Cu₂MnO₄ (I4₁/a)
functional: ML-r2SCAN shifted to the HSE06 gap
n_⊥c (λ = 589 nm): 3.65

AsH₄Rb₅Zn₄Ge₅S₁₇ (I-4m2)
functional: ML-r2SCAN+rVV10 shifted to the HSE06 gap
n_⊥c (λ = 589 nm): 2.17

PH₄Zn₂(BO₃)F₂ (R3)
functional: ML-r2SCAN+rVV10 shifted to the HSE06 gap
n_⊥c (λ = 589 nm): 1.57

SrGd₂PdO₅ (P4/mbm)
functional: ML-r2SCAN shifted to the HSE06 gap
n_⊥c (λ = 589 nm): 2.18

Cs₄SnO₄ (P31c)
functional: ML-r2SCAN shifted to the HSE06 gap
n_⊥c (λ = 589 nm): 1.81

SrPb₃Br₄F₄ (P4mm)
functional: ML-r2SCAN shifted to the HSE06 gap + SOC
n_⊥c (λ = 589 nm): 2.27

NaLiHfF6 (P-31c)
functional: ML-r2SCAN shifted to the HSE06 gap
n_⊥c (λ = 589 nm): 1.45

Ac2BaS4 (I4/mmm)
functional: ML-r2SCAN shifted to the HSE06 gap
n_⊥c (λ = 589 nm): 2.39